Estimated by a model fitted to DFT

ML-r2SCAN+rVV10 run on cubic Fe(100)/β-W(110) finished: work of separation W_sep = 5.13 J/m2
ML-r2SCAN+rVV10 run on cubic FeNi3(100)/rhombohedral CsICl2(10-11) (remark: this method failed a lab check: work of separation) finished: work of separation W_sep = 1.91 J/m2
ML-r2SCAN+rVV10 run on TiSi2(010) [Cmcm]/monoclinic In2Ge2O7(111) (remark: this method failed a lab check: work of separation) finished: work of separation W_sep = 2.45 J/m2
ML-r2SCAN+rVV10 run on cubic MgSe2(110)/cubic Li2AgSb(110) finished: work of separation W_sep = 1.28 J/m2
ML-r2SCAN+rVV10 run on cubic TmAu(110)/orthorhombic Ag2BaSnSe4(001) (remark: this method failed a lab check: work of separation) finished: work of separation W_sep = 1.67 J/m2
ML-r2SCAN+rVV10 run on cubic BAs(110)/cubic NaBr(110) finished: work of separation W_sep = 0.27 J/m2
ML-r2SCAN+rVV10 run on fcc Au(110)/tetragonal BaHI(001) (remark: this method failed a lab check: work of separation) finished: work of separation W_sep = 0.52 J/m2
ML-r2SCAN+rVV10 run on rutile CoF2(101)/trigonal MgI2(0001) finished: work of separation W_sep = 0.26 J/m2